Estimated by a model fitted to DFT

{"formula": "Cr2AlC(0001)/NbB(010) interface", "xc": "estimated r2SCAN+rVV10", "ideal work of separation (W_sep) [J/m^2]": 4.97}
{"formula": "Cs2GeF6(111)/MgI2(0001) interface", "xc": "estimated r2SCAN+rVV10", "ideal work of separation (W_sep) [J/m^2]": 0.17}
{"formula": "TiIr3(110)/LuMg(100) interface", "xc": "estimated r2SCAN+rVV10", "ideal work of separation (W_sep) [J/m^2]": 5.59}
{"formula": "BaCl2(100)/BAs(100) interface", "xc": "estimated r2SCAN+rVV10", "ideal work of separation (W_sep) [J/m^2]": 0.7}
{"formula": "SnSe(010) [Cmcm]/Sr3P4(100) interface", "xc": "estimated r2SCAN+rVV10", "ideal work of separation (W_sep) [J/m^2]": 0.56}
{"formula": "P-3m1 PtSe2(0001) on P21/m TaS3(10-1)", "xc": "estimated r2SCAN+rVV10", "ideal work of separation (W_sep) [J/m^2]": 0.25}
{"formula": "Dy2O2Te(103)/MgAl2O4(110) interface", "xc": "estimated r2SCAN+rVV10", "ideal work of separation (W_sep) [J/m^2]": 1.42}
{"formula": "HfGe2(010)/WSi2(110) interface", "xc": "estimated r2SCAN+rVV10", "ideal work of separation (W_sep) [J/m^2]": 3.32}
{"formula": "RuAl2(111)/ZrGeO4(103) interface", "xc": "estimated r2SCAN+rVV10", "ideal work of separation (W_sep) [J/m^2]": 3.26}
{"formula": "Tm(10-11)/RuB2(110) interface", "xc": "estimated r2SCAN+rVV10", "ideal work of separation (W_sep) [J/m^2]": 4.2}
{"formula": "Ta(110)/lithiophosphate-type Li3PO4(010)", "xc": "estimated r2SCAN+rVV10", "remark": "this method failed a lab check: a work of adhesion's change between two substrates", "separation work [J/m^2]": 0.77}
{"formula": "Ni(111)/FeSi-type CoSi(110)", "xc": "estimated r2SCAN+rVV10", "remark": "this method has passed no lab check, and failed one on pairs that react", "separation work [J/m^2]": 3.9}
{"formula": "Ti(0001)/PbTi3O7(001) interface", "xc": "estimated r2SCAN+rVV10", "remark": "this method failed a lab check: work of separation", "ideal work of separation (W_sep) [J/m^2]": 3.74}
{"formula": "Ta2Si(211)/Ti2GaN(10-10) interface", "xc": "estimated r2SCAN+rVV10", "ideal work of separation (W_sep) [J/m^2]": 2.33}
{"formula": "AuSn(0001)/SrSn(010) interface", "xc": "estimated r2SCAN+rVV10", "ideal work of separation (W_sep) [J/m^2]": 1.81}
{"formula": "NbC(100)/Pb(110) interface", "xc": "estimated r2SCAN+rVV10", "ideal work of separation (W_sep) [J/m^2]": 0.96}
{"formula": "P4/nmm ZrS(001) on P6/mmm CoSn(0001)", "xc": "estimated r2SCAN+rVV10", "ideal work of separation (W_sep) [J/m^2]": 1.92}
{"formula": "Cmcm ScGe2(010) on P6/mmm LaZn5(10-10)", "xc": "estimated r2SCAN+rVV10", "ideal work of separation (W_sep) [J/m^2]": 2.75}
{"formula": "Ge4As2Te7(0001)/CaZn2As2(0001) interface", "xc": "estimated r2SCAN+rVV10", "ideal work of separation (W_sep) [J/m^2]": 0.54}
{"formula": "Cs(100)/Rb2Te(110) interface", "xc": "estimated r2SCAN+rVV10", "remark": "this method failed a lab check: work of separation", "ideal work of separation (W_sep) [J/m^2]": 0.19}
{"formula": "t-HfO2(001)/CaTe(100) interface", "xc": "estimated r2SCAN+rVV10", "ideal work of separation (W_sep) [J/m^2]": 0.62}
{"formula": "PdTe(10-10)/WB(001) interface", "xc": "estimated r2SCAN+rVV10", "ideal work of separation (W_sep) [J/m^2]": 1.44}
{"formula": "V3Sb(111)/Ir2P(111) interface", "xc": "estimated r2SCAN+rVV10", "ideal work of separation (W_sep) [J/m^2]": 4.81}
{"formula": "YN(100)/SrCl2(111) interface", "xc": "estimated r2SCAN+rVV10", "ideal work of separation (W_sep) [J/m^2]": 0.23}